Provenance: each value below was estimated by a machine-learned model emulating the named method, and none was calculated or measured. Some random noise has been added.

Modelling an overlayer of Pt3Sn(111) on V-ended VB2(0001) with Al impurities at 6.0e14 cm⁻² at the buried interface (remark: not checked against measurements) with estimated DFT-r2SCAN, one finds that the work of separation is 4.0 J m-2.
The table lists the estimated DFT-HSE06 Eb (positive if bound) for neutral pair from neutral constituents for a monovacancy neighboring chlorine in an interstitial position (v_{Ge}–Cl_{i}) in diamond-cubic germanium (Fd-3m, no. 227) as 2.3 eV.
Our estimated DFT-r2SCAN estimate of the interface segregation energy for an extra C atom between lattice sites located at the Ge(110)/La (fcc) boundary (remark: an idealized interface) is -2.5 eV.
The short answer is that the estimated DFT-HSE06 association energy for neutral pair from neutral constituents (energy released on pairing) for the complex formed by niobium at an interstitial site and chlorine at an interstitial site in α-quartz germanium(IV) oxide is 5.3 eV.
